# Approximate values from a learned model for real and hypothetical materials (not simulated directly)

C12H16KBF4N4O2 (#81) by ML-DFT-HSE06 -> electronic contribution to the dielectric constant 2.24
ZnTa4C3 (#194) by ML-DFT-r2SCAN -> modulus of elasticity in shear 150 GPa
Co2FeCrO6 (#155) by ML-r²SCAN+U -> bulk modulus K 235 GPa
YSrNaH6 (#174) by ML-DFT-HSE06 -> electronic contribution to the dielectric constant 3.85